ordered Rb0.5Li0.5Cl (0 0 1) (space group Cmcm), from the bulk band edges | ML-HSE06 | ionization energy 7.6 eV
Al4SiC4 (11-20) (space group P63mc), from the bulk band edges | ML-r2SCAN | ionization energy 4.7 eV
LiCN (space group Pmmn), (010) surface, from the bulk band edges | ML-HSE06 | ionization energy 8.5 eV
GdHPo (10-13) (space group P-6m2), from the bulk band edges | ML-HSE06 | ionization energy 4.6 eV
C3H10N2O3 (space group P21/c), (100) surface, from the bulk band edges | ML-HSE06 | ionization energy 6.4 eV
Sr3Hf2O7 (1 0 0) (space group I4/mmm), from the bulk band edges | ML-HSE06 | ionization energy 5.3 eV
BaCaTa2O7 (0 0 1) (space group Immm), from the bulk band edges | ML-r2SCAN | ionization energy 4.6 eV
CaGeO2(O2) (space group P2/c), (1 0 -1) slab, from the bulk band edges | ML-HSE06 | ionization energy 7.5 eV
MnO (space group P42/mmc), (110) surface, from the bulk band edges | ML-r2SCAN | ionization energy 4.3 eV
AgPbZr2F11 (1 0 1) (space group C2/m), from the bulk band edges | ML-r2SCAN | ionization energy 7.1 eV
WFeS4 (1 0 2) (space group Amm2), from the bulk band edges | ML-r2SCAN+rVV10 | ionization energy 5.5 eV
C17H16N2 (space group I41), (130) surface, from the bulk band edges | ML-HSE06 | ionization energy 5.8 eV
PbS (0 1 0) (space group Cmcm), from the bulk band edges | ML-r2SCAN+rVV10 | ionization energy 4.5 eV
CaICl (1 2 0) (space group C2/m), from the bulk band edges | ML-HSE06 | ionization energy 7.3 eV
La2HfAl2VO10 (0 1 -1) (space group P-1), from the bulk band edges | ML-HSE06 | ionization energy 6.5 eV
BaFe2GeSe6 (1 0 0) (space group I222), from the bulk band edges | ML-r2SCAN+rVV10 | ionization energy 5.8 eV
BaCdPF (01-12) (space group R-3m), from the bulk band edges | ML-r2SCAN | ionization energy 3.6 eV
Sr3NiFeO6 (0 0 1) (space group C2/c), from the bulk band edges | ML-r2SCAN+U | ionization energy 4.6 eV
PbMg2O4 (10-14) (space group R3m), from the bulk band edges | ML-HSE06 | ionization energy 7.1 eV
CaPdF4 (1 0 0) (space group I4/mcm), from the bulk band edges | ML-r2SCAN | ionization energy 6.9 eV
MgGaF5 (0 1 0) (space group Immm), from the bulk band edges | ML-r2SCAN | ionization energy 10.2 eV
Li2SrGeS4 (1 0 2) (space group I-42m), from the bulk band edges | ML-r2SCAN | ionization energy 5.6 eV
MgCd4Se5 (space group P3m1), (01-14) surface, from the bulk band edges | ML-r2SCAN | ionization energy 6.0 eV
PtTe15O48 (11-20) (space group R-3), from the bulk band edges | ML-HSE06 | ionization energy 10.0 eV
BeAlAsTe (0 0 1) (space group Pmn21), from the bulk band edges | ML-r2SCAN | ionization energy 5.4 eV
Zn2In2O5 (10-10) (space group P63/mmc), from the bulk band edges | ML-r2SCAN | ionization energy 6.1 eV
Ga(BrO3)3 (10-10) (space group P63), from the bulk band edges | ML-HSE06 | ionization energy 9.9 eV
AgAl3As2Se2 (1 1 2) (space group P-4m2), from the bulk band edges | ML-r2SCAN+rVV10 | ionization energy 5.5 eV
PdGaTaO6 (0 1 0) (space group Cm), from the bulk band edges | ML-HSE06 | ionization energy 8.4 eV
InHf2O4N (space group Cmcm), (010) surface, from the bulk band edges | ML-HSE06 | ionization energy 7.6 eV
Y2MgGeO6 (1 0 -2) (space group P21/c), from the bulk band edges | ML-r2SCAN | ionization energy 6.6 eV